Surrogate-model predictions

Calculations on a defect pair of K incorporated on the Al sublattice and a H interstitial defect in θ-Al₂O₃ (C2/m, monoclinic) with surrogate DFT-HSE06 yield a pair binding energy (energy cost of separating the pair) for (K_Al-Hᵢ)•• formed from K_Al• + Hᵢ• of 0.53 eV.
Calculations on Li on Hf's site next to Te on O's site in monoclinic HfO2 (P21/c) with ML-predicted DFT-HSE06 (remark: shallow levels aren't counted) yield an Ec − ε(3+/1+) of 3.95 eV.
Calculations on a defect pair of Sn incorporated on the Ce sublattice and Sn incorporated on the Ce sublattice in ceria (CeO₂) (Fm3̄m, cubic) with ML-predicted DFT-HSE06 (remark: shallow levels aren't counted) yield an ε(1+/0) − Ev of 0.67 eV.
Calculations on interstitial K next to interstitial vanadium (V, which isn't a vacancy) in monoclinic ZrO2 (P21/c) with ML-predicted DFT-HSE06 yield a pair binding energy (energy cost of separating the pair) for (Kᵢ-vanadiumᵢ)× formed from Kᵢ• + vanadiumᵢ′ of 0.53 eV.
Calculations on a defect pair of Li incorporated on the Al sublattice and Sn incorporated on the Al sublattice in AlN with surrogate DFT-HSE06 (remark: shallow levels aren't counted) yield an ε(2+/1+) − Ev of 0 eV.
With surrogate DFT-HSE06, we obtain for a defect pair of F incorporated on the O sublattice and interstitial Ga in β-Ga₂O₃ (C2/m, monoclinic) a pair binding energy (energy cost of separating the pair) for neutral defects of 0.32 eV.
Calculations on Mg on Si's site next to Sc on Si's site in α-quartz SiO2 (P3221) with ML-estimated DFT-HSE06 yield a pair binding energy (energy cost of separating the pair) for (Mg_Si-Sc_Si)• formed from Mg_Si• + Sc_Si× of 2.01 eV.
With surrogate DFT-HSE06, we obtain for Be on Ti's site next to interstitial Cl in rutile TiO2 (P42/mnm) a pair binding energy (energy cost of separating the pair) for neutral defects of 2.38 eV.
With estimated DFT-HSE06, we obtain for a defect pair of Be incorporated on the Zr sublattice and S incorporated on the O sublattice in HfZrO₄ (Pc, monoclinic) (compositionally ordered alloy) (remark: shallow levels aren't counted) an ε(0/2-) − Ev of 2.77 eV.
With ML-estimated DFT-HSE06, we obtain for a defect pair of substitutional Zn and a N interstitial defect in Si a pair binding energy (energy cost of separating the pair) for (Zn_Si-Nᵢ)× formed from Zn_Si′ + Nᵢ• of 1.55 eV.
Calculations on vanadium migration by the interstitial mechanism in GaSb (F-43m) (zinc-blende, charge +1) with surrogate DFT-r2SCAN yield a migration barrier of 0.89 eV.
Calculations on a defect pair of Bi incorporated on the C sublattice and F incorporated on the C sublattice in 4H-SiC (P6₃mc, hexagonal) with ML-predicted DFT-HSE06 (remark: shallow levels aren't counted) yield an ε(1-/2-) − Ev of 3.12 eV.
With estimated DFT-HSE06, we obtain for a defect pair of C incorporated on the N sublattice and Ga incorporated on the O sublattice in sinoite (Si₂N₂O) (remark: shallow levels aren't counted) an ε(2+/1+) − Ev of 1.49 eV.
With ML-DFT-HSE06, we obtain for a defect pair of Ti incorporated on the La sublattice and a Be interstitial defect in hexagonal La₂O₃ (P3̄m1, trigonal) a pair binding energy (energy cost of separating the pair) for (Ti_La-Beᵢ)•• formed from Ti_La× + Beᵢ•• of 0.55 eV.
With surrogate DFT-HSE06, we obtain for a defect pair of Mg incorporated on the In sublattice and Si incorporated on the In sublattice in InGaZnO₄ (P2/m, monoclinic) (compositionally ordered alloy) a pair binding energy (energy cost of separating the pair) for (Mg_In-Si_In)•• formed from Mg_In• + Si_In• of 0.26 eV.
With surrogate DFT-HSE06, we obtain for a defect pair of Ca incorporated on the Zn sublattice and a H interstitial defect in ZnO a pair binding energy (energy cost of separating the pair) for (Ca_Zn-Hᵢ)• formed from Ca_Zn× + Hᵢ• of 0.23 eV.